Neural-network predictions for real and hypothetical materials:

crystal & space group & case & functional & remark & (+/0) donor level above the valence band [eV] \\
\hline
C10H8O4N6 & P-1, #2 & nitrogen-site vacancy (V_N) & ML-HSE06 hybrid DFT & further charges may be stable & 0.53 \\
Sr6CaZr(BO3)6 & R-3, #148 & neodymium atom occupying a calcium lattice site (Nd_Ca) & ML-HSE06 hybrid DFT & further charges may be stable; 4f levels left out & 4.82 \\
Ag3Cu3P2S8 & P1, #1 & interstitial sulfur (S_i) & ML-DD-RSH-CAM & further charges may be stable & 0.80 \\
lanthanum magnesium titanium oxide (La2MgTiO6) & P21/c, #14 & zirconium atom occupying a lanthanum lattice site (Zr_La) & ML-HSE06 hybrid DFT & further charges may be stable & 4.00 \\